Surrogate-model predictions

crystal & space group & case & theory & remark & result \\
\hline
rhombohedral perovskite LaAlO3 & - & sulfur substituting for oxygen next to interstitial cobalt & surrogate HSE06 & shallow levels aren't counted & +5/+4 thermodynamic level (from VBM) 0.93 eV \\
zircon-type ZrSiO4 & - & empty Zr lattice site adjacent to substitutional Ca on the Si site & surrogate HSE06 & shallow levels aren't counted & ε(-1/-2) above the valence band maximum 1.89 eV \\
4H-SiC & P63mc & nearest-neighbor pair of S substituting for C and F on the C site & ML-predicted HSE06 & shallow levels aren't counted & +2/+1 level, VBM-referenced 2.04 eV \\
θ-Al2O3 & - & nearest-neighbor pair of S on the O site and a F atom occupying an O site & ML-estimated HSE06 & shallow levels aren't counted & position of the +3/+1 level above the VBM 0.77 eV \\
wurtzite AlN & - & gallium at an aluminum site paired with strontium at an aluminum site & ML-predicted HSE06 & shallow levels aren't counted & thermodynamic charge transition level (+2/+1) from the valence band 0.1 eV \\
crystalline InGaZnO4, with Ga and Zn ordered in rows & - & 1NN complex of Na at an interstitial site with the Fe-on-Ga substitution & ML-predicted HSE06 & shallow levels aren't counted & +1/0 thermodynamic level (from VBM) 2.21 eV \\
β-Ga2O3 & - & Mo at a site normally held by Ga as a nearest neighbour of the Zn-on-Ga substitution & ML-HSE06 & shallow levels aren't counted & transition level above valence band (0/-1) 3.6 eV \\
m-ZrO2 & - & Mo on the Zr sublattice paired with a single Cl atom replacing O at nearest-neighbour distance & estimated HSE06 & shallow levels aren't counted & ε(+2/+1) referenced to the valence band edge 2.93 eV \\
cubic BN & - & nearest-neighbour pair of O at a site normally held by N and As substituting for B & surrogate HSE06 & shallow levels aren't counted & +3/+2 charge-state transition energy above the VBM 1.55 eV \\
hexagonal La2O3 & - & complex of an interstitial O atom and C on the La sublattice at nearest-neighbour separation & surrogate HSE06 & shallow levels aren't counted & -5/-7 level relative to the VBM 4.69 eV \\
fluorite CaF2 & - & Na occupying one Ca site adjacent to substitutional Zn on the Ca site & estimated HSE06 & shallow levels aren't counted & energy of the -1/-3 transition above the valence band top 8.54 eV \\
rutile GeO2 & P42/mnm & one H atom in an interstitial position and a single Fe interstitial side by side & ML-HSE06 & shallow levels aren't counted & transition level above valence band (+3/+2) 1.71 eV \\